These calculated values have been blurred a little, so none is exact

At the approximate r2SCAN level, the +2 state of interstitial Ge atoms in GaAs (space group F-43m) (zinc-blende) shows a diffusion barrier (in all three dimensions) of 1.45 eV.
At the approximate HSE06 level, a complex of a Ga atom occupying a Si site and interstitial F in zinc-blende SiGe (an ordered alloy) (remark: Ga_Si–F_i can rearrange into a lower defect; F_i can rearrange into a lower defect) shows an energy released by the reaction Ga_Si(-1) + F_i(-1) → Ga_Si–F_i(-2) of -0.44 eV.
According to approximate HSE06, the B_Ga-Fe_Ga pair in wurtzite GaN (space group P63mc) has a binding energy for all-neutral constituents of 0.52 eV.
At the approximate HSE06 level, N on C's site next to a vacancy of Si in 4H-SiC (remark: N_C–v_Si can rearrange into a lower defect) shows a position of the +1/0 level above the VBM of -0.05 eV.
At the approximate HSE06 level, a complex of Ti at a Hf site and Zr at a Hf site in polar orthorhombic HfO2 shows an energy of the -1/-2 transition above the valence band top of 4.9 eV.
According to approximate HSE06, the C_N-V_N complex in beta-Si3N4 (space group P63/m) has a binding energy (positive if they attract) (C_N(-1) + v_N(-1) → C_N–v_N(-2)) of 0.08 eV.
According to approximate HSE06, a nearest-neighbor pair of a Sb vacancy and Be at a Ga site in zinc-blende GaSb has a distance of the +2/0 level below the conduction band of 0.61 eV.
At the approximate HSE06 level, Ge on the In site next to N in place of one O atom in bixbyite In2O3 shows a binding energy for E_F pinned at the conduction band's bottom of 0.61 eV.
At the approximate HSE06 level, a Mg_Ga substitution beside substitutional C on the O sublattice in β-Ga2O3 shows a ε(-1/-2) − E_V of 3.95 eV.
According to approximate HSE06, a vacancy of Al next to a vacancy of N in wurtzite AlN (space group P63mc) (remark: v_Al can rearrange into a lower defect) has an energy gain upon v_Al(-1) + v_N(+1) → v_Al–v_N(0) of 2.88 eV.
At the approximate r2SCAN level, Hf_i [+2] in Al2O3 (space group C2/m) (θ-phase) (remark: r2SCAN's barrier changed by +0.30 eV from the smaller supercell to the larger, so it may not be converged in the cell's size) shows a rate-limiting migration barrier (along [0 1 0]) of 2.36 eV.
According to approximate HSE06, Na on Zn's site next to a vacancy of S in zinc-blende ZnS has a fixed-charge binding energy for Na_Zn(-1) + v_S(+2) → Na_Zn–v_S(+1) of 1.45 eV.
According to approximate HSE06, the As_Si substitutional defect adjacent to one F atom in an interstitial position in alpha-quartz SiO2 (remark: the host may rearrange around As_Si–F_i(-2); F_i can rearrange into a lower defect) has a Fermi-level-dependent binding energy at the conduction band's bottom of -0.43 eV.
According to approximate r2SCAN, H on interstitial sites in the +1 charge state in SnO2 (rutile) has a migration enthalpy (along [0 0 1]) of 0.5 eV.
According to approximate r²SCAN, vanadium migration by the interstitial mechanism in Sc2O3 (space group Ia-3) (bixbyite, charge +2, unpaired electrons: 3) has a ΔE_m for 3D migration of 2.6 eV.
According to approximate r2SCAN, the +2 state of Mn atom at an interstitial site in SnO (tetragonal, unpaired electrons: 5) has a hopping barrier for long-range diffusion (within the (0 0 1) plane) of 0.64 eV.
At the approximate HSE06 level, one N atom in place of a host Se atom paired with one N atom in place of a host Se atom at nearest-neighbour distance in zinc-blende ZnSe (remark: the host may rearrange around N_Se–N_Se(+2)) shows a binding energy of the pair in charge state +2 of 2.94 eV.
According to approximate HSE06, Zn migration by the interstitial mechanism in BN (space group P63/mmc) (hexagonal, charge 0) has a long-range migration barrier (within the (0 0 1) plane) of 0.44 eV.
At the approximate HSE06 level, a complex of Al at a Ti site and Mg substituting for Ti in rutile TiO2 (remark: sensitive to the host's soft mode) shows an association energy for Al_Ti(0) + Mg_Ti(0) → Al_Ti–Mg_Ti(0) of 0.59 eV.
According to approximate HSE06, the V_Ga defect with the Mg-on-Zn substitution as its nearest neighbour in InGaZnO4 (space group P2/m) (an ordered alloy) (remark: v_Ga can rearrange into a lower defect) has a pair binding energy for a Fermi level at the conduction band's bottom of 0.01 eV.
At the approximate HSE06 level, Si on C's site next to Si on C's site in C (space group Fd-3m) shows a binding energy (attraction positive) for Si_C(0) + Si_C(0) + h⁺ → Si_C–Si_C(+1) of -2.39 eV.
At the approximate r2SCAN level, Sn migration by the interstitial mechanism in ZrO2 (space group P21/c) (monoclinic, charge +4) shows a migration enthalpy (along [1 0 1]) of 2.48 eV.
At the approximate HSE06 level, Ta on interstitial sites [+5] in hafnon, HfSiO4 shows a migration barrier (along [0 0 1]) of 1.27 eV.
At the approximate HSE06 level, Ti substituting for Hf directly beside La at a site normally held by Zr in HfZrO4 (space group Pc) (an ordered alloy) shows a fixed-charge binding energy (q = 0) of 0.18 eV.